Machine-learning estimates, not calculations

wurtzite GaN (P63mc), Ca on Ga's site next to Hf on Ga's site by estimated hybrid DFT (HSE06) => pairing energy for Ca(Ga)⁰ + Hf(Ga)⁺ -> (Ca(Ga)-Hf(Ga))⁺ (positive if bound) 0.24 eV
c-BN, Na(B)–Hᵢ pair by ML-hybrid DFT (HSE06) => pairing energy for Na(B)²⁻ + Hᵢ⁺ -> (Na(B)-Hᵢ)⁻ (positive if bound) 3.75 eV
diamond (C), Cᵢ–Liᵢ pair by surrogate hybrid DFT (HSE06) => pairing energy for Cᵢ⁻ + Liᵢ⁺ -> (Cᵢ-Liᵢ)⁰ (positive if bound) 4.21 eV
beta-Ga₂O₃, As(Ga)–Kᵢ pair by estimated hybrid DFT (HSE06) => pairing energy for Fermi level at the host's own trapped hole's level (positive if bound) -0.69 eV
HfO2 (Pca21), Lu on Hf's site next to Si on Hf's site by ML-predicted hybrid DFT (HSE06) => pairing energy for Lu(Hf)⁻ + Si(Hf)⁰ -> (Lu(Hf)-Si(Hf))⁻ (positive if bound) 0.28 eV
4H-SiC (P63mc), F on C's site next to interstitial Li by ML-predicted hybrid DFT (HSE06) => pairing energy for F(C)⁰ + Liᵢ⁺ -> (F(C)-Liᵢ)⁺ (positive if bound) 1.42 eV
low quartz (SiO₂), C(O)–Zn(Si) pair by ML-predicted hybrid DFT (HSE06) => pairing energy for C(O)⁰ + Zn(Si)²⁻ -> (C(O)-Zn(Si))²⁻ (positive if bound) -0.08 eV
zinc-blende SiGe (F-43m), vacancy of Si next to interstitial Ni, an ordered alloy by ML-predicted hybrid DFT (HSE06) => pairing energy for Fermi energy at mid-gap (positive if bound) 1.16 eV